Compound	Symmetry	System	Theory	Remark	Result
Nb contact on AlP(001)	-	-	ML-DFT-r2SCAN	-	γ_int 0.2 J m-2
Na2EuMgSb2	Pmc2_1, orthorhombic	-	ML-r2SCAN+rVV10	without LO-TO splitting	highest Γ-point phonon frequency 238 1/cm
MgPt3B2	P6_422, hexagonal	Vac_Pt[0] defect, Pt-rich	ML-DFT-r2SCAN	-	formation energy E_f 2.4 eV
Ir(100) (Fm-3m)/RbSmS2(10-11) (R-3m) stack, lattice match 2	-	-	ML-r2SCAN+rVV10	this method failed a lab check	work per unit area to separate the interface into two free surfaces 1.4 J m-2
ScMn2B2	I4/mmm, tetragonal	scandium diffusion via vacancies, path: the easiest	ML-r2SCAN on a learned potential's paths	-	activation energy for migration 2.5 eV
Zr4Co2In4Sn	P2/m	(100) surface	ML-DFT-r2SCAN	-	work function φ 4.4 eV
MgAu2SnS4	P-42m	-	ML-DFT-r2SCAN	-	B_0 51 GPa
ErAs contact on Ge(111)	-	-	ML-DFT-r2SCAN	-	γ_int 0.6 J m-2
NbNi14Al	P4/mmm	-	ML-DFT-r2SCAN	-	Drude plasma frequency 2.9 eV
HgMoN2	P63/mmc	-	ML-r2SCAN+rVV10	-	B_0 200 GPa
MgFeCrO(PO4)2	Pnma	-	ML-r2SCAN+U	-	electron band mass 10 m₀
In0.75Al0.1875Ga0.0625As/In0.8125Al0.1875As0.875P0.125 on InP(001)	-	-	ML-HSE06 with spin–orbit coupling	this method failed a lab check	band offset CBM(In0.8125Al0.1875As0.875P0.125) − CBM(In0.75Al0.1875Ga0.0625As) 0.1 eV
Al6In6TeWO24	R-3, rhombohedral	temperature: 300	ML-DFT-r2SCAN	-	isotopically pure average lattice thermal conductivity at 300 K (r2SCAN, BTE) 7 W/mK
Cu3Au(111) on BaO-ended BaSnO3(001) (cubic perovskite structure)	-	-	ML-r2SCAN+rVV10	this method failed a lab check	reversible work per unit area to separate the interface into two free surfaces 0.7 J m-2
Pd3Al4Au	Immm, orthorhombic	-	ML-DFT-r2SCAN	-	Drude plasma frequency 6.8 eV
indium hafnium tin zirconium oxide glass (Hf/(In+Hf+Sn+Zr) = 0.14, Sn/(In+Hf+Sn+Zr) = 0.06, Zr/(In+Hf+Sn+Zr) = 0.06)	-	-	ML-DFT-r2SCAN	a learned potential made the glass	static dielectric constant 17
Pu2TiO6	C2/c, monoclinic	Vac_O defect	an ML model of the study of a defect (r2SCAN, against HSE06's band edges)	further charges may be stable	E_form (mid-gap Fermi level, growth conditions favoring the defect) -0.6 eV
W2Pt5Cu2 (109) surface	I4/mmm, tetragonal	-	ML-DFT-r2SCAN	-	work function φ 5.2 eV
C16H13Br4N	P-1	O on Br's site	ML-DFT-HSE06	further charges may be stable	(0/-) level relative to the valence band maximum 1.7 eV
HfCu (010) surface	Cm, monoclinic	-	ML-RPBE	-	RPBE adsorption energy of OOH 1.6 eV
Sc6AuZn3	P2_1/m, monoclinic	-	ML-DFT-r2SCAN	-	Drude plasma frequency 1.6 eV
Ra8HfPb7O24	P-1	(02-1) surface	ML-DFT-r2SCAN	-	E_surf 0.9 J m-2
PuNi2Ge2	P4/nmm	-	ML-DFT-r2SCAN	-	estimated energy gap 0.0 eV
HgNp2Br6	P-31m, trigonal	-	ML-r2SCAN+rVV10	-	hole effective mass 10 m₀